Learned estimates of DFT results for known or invented materials (not calculations):

ML-r2SCAN+rVV10 run on Sc₄Fe₈Sb₃AsSe₅S₁₅ (P2₁/m) finished: shear modulus = 24.8 GPa
ML-r2SCAN meta-GGA run on nickel containing dissolved thallium at 700 kelvin finished: free energy of segregation to grain boundaries = -0.97 eV
ML-r2SCAN meta-GGA run on Ba₆CdGeAs₆ (I-4m2) finished: electronic permittivity = 9.5
ML-r2SCAN+rVV10 run on Sr₂GeS₄ (P2₁/m), T = 300 K finished: isotopically pure lattice thermal conductivity = 0.93 W/(m K)
ML-r2SCAN meta-GGA run on amorphous aluminum silicon oxynitride (Si/(Al+Si) = 0.38, N/(N+O) = 0.24) (remark: a learned potential made the glass) finished: static dielectric constant = 7.8
an ML model of the study of adsorption in HSE06 (starting from r2SCAN's structures) run on Fe₂CoAs (001) surface (Amm2) finished: adsorption energy of H2O by HSE06 = -0.43 eV
ML-GGA-PBEsol run on CsUGa₂Sb₂ (Fd-3m) finished: phonon-limited resistivity at 300 K = 87 μΩ cm
ML-r2SCAN+rVV10 run on amorphous Se71Ta19Si10 oxide (remark: a learned potential made the glass) finished: formation energy = -1.66 eV/atom
ML-r2SCAN+rVV10 run on SrP₂S₆ (C2/c) finished: predicted band gap = 2.38 eV
ML-r2SCAN meta-GGA run on TiO2 (P21/c), neutral O vacancy, O-rich finished: defect formation energy = 4.92 eV
ML-r2SCAN+rVV10 run on a-Te–Al–Ti–O (21 at.% Te, 13.1 at.% Al, 1.4 at.% Ti and 64.5 at.% O) (remark: a learned potential made the glass) finished: density = 4.72 g/cm³
ML-r2SCAN meta-GGA run on crystalline TiNiN₂ deposited on a-HfO₂, with 2 interfacial O atoms per nm² (remark: a learned potential made the glass; this method failed a lab check) finished: effective work function = 4.76 eV
ML-r2SCAN+rVV10 run on cubic La(100)/cubic PdCu₃(110) (remark: this method failed a lab check) finished: work of separation = 3.08 J/m²
ML-r2SCAN+rVV10 run on Sr₃Nb₂O₈ (R-3m) finished: shear modulus = 30.9 GPa
ML-HSE06 on a learned potential's paths run on Ba₄BiSbO (Cmcm), O vacancy diffusion, ion charge: -2, path: the easiest finished: migration barrier = 1.86 eV
ML-r2SCAN with HSE06 band edges run on GaN(10-10)–TiZn₂ interface (remark: this method failed a lab check) finished: electron barrier = 0.61 eV